# ML estimates (not first-principles results)

Task: estimate the ML-r2SCAN+rVV10 result for AgTl₄Ta₂LiO₈ (space group R3, #146).
Answer: heat of formation -1.88 eV per atom

Q: What does ML-r2SCAN with HSE06 band edges give for substitutional Zn on the Al site in copper aluminum disulfide (space group I-42d, #122) (remark: further charges may be stable)?
A: The (0/−) CTL above the VBM is 0.39 eV.

Task: estimate the ML-r²SCAN result for a (0 0 1)-oriented GaSnRu₄Ta₂ surface (space group I4₁/amd, #141).
Answer: surface energy per unit area 2.15 J m-2

Task: estimate the ML-r²SCAN result for Ag₇USc₉O₂₀ (space group P-1, #2).
Answer: hole effective mass 4.1 m_0

Task: estimate the ML-r²SCAN result for CuLaSe₂ (space group P3m1, #156).
Answer: heat of formation -1.48 eV per atom

Task: estimate the ML-r²SCAN result for sodium trichloride (space group Pm-3n, #223).
Answer: estimated bandgap energy 2.42 eV

Task: estimate the ML-r²SCAN result for Nb₃ZrMg₂C₆ (space group P4, #75).
Answer: heat of formation -0.34 eV per atom

Q: What does ML-HSE give for amorphous Si63Ta32Gd5 oxide (remark: a learned potential made the glass)?
A: The estimated Eg including tail states is 5.21 eV.

Task: estimate the ML-r²SCAN result for Li₃Sb₃Bi₂O₁₂ (space group Ia-3d, #230).
Answer: heat of formation -1.65 eV per atom

Task: estimate the ML-r²SCAN result for Al₂ThLa₉N₅ (space group P4/mmm, #123).
Answer: heat of formation -1.04 eV per atom

Task: estimate the ML-HSE result for FeNa₄KO₄ (space group Pbca, #61).
Answer: estimated bandgap energy 3.72 eV

Q: What does ML-HSE give for VCaO₃Cl (space group Pnma, #62)?
A: The estimated bandgap energy is 4.01 eV.